Calculated results with some random noise added

When Ti(Hf) diffusing via V(Hf) carrying total charge -4 in HfO2 (monoclinic) is calculated with approximate HSE06, the hopping barrier for long-range diffusion (along [0 0 1]) is 2.3 eV.